Estimates, from a fitted model

# ML-estimated band gap [electronvolts]; ML-estimated Debye temperature [K]; ML-estimated melting point [K]
Ba2Al6H4O13: 6.2 478 1478
GdTm3Fe2Se8: 0.9 224 1653
RbIn(SnSe3)2: 1.8 156 945
Na2PdS0.01O2.99: 1.5 436 1240
Sr3S4: 2.6 287 1543
Ba0.98In0.02S: 3.7 238 2235
Y2Te2Ge2Se3: 0.8 208 1254
Sn0.3Ge0.7Br2: 2.9 136 467
K3Ta2SbSe11: 1.5 154 932
GaN0.9999C0.0001: 3.4 636 2458
Ba3Bi(PO4)3: 4.0 322 1469
Na0.85K0.15Sb: 0.8 178 755
AgBiMo3SeO7: 1.0 340 1401
monoclinic BiI0.11Br0.89 [C2/m]: 0.31 108 607
Mg2HgS3: 2.9 243 1362
OsIn2: 0.13 289 1511
orthorhombic Cs3CrS3 [Pna2_1]: 1.9 150 1087
Na3MgB5S10: 3.1 279 817
Ta0.2142Co0.8058O2: 1.0 496 1495
CdAlCl4: 4.4 162 528
cubic Hg5AlInTe8 [F-43m]: 0.70 138 917
La3PS5Cl2: 3.2 257 1376
MnTe0.01V1.99O6: 1.3 434 1218
AgZn2InTe3.92Se0.08: 1.2 192 1166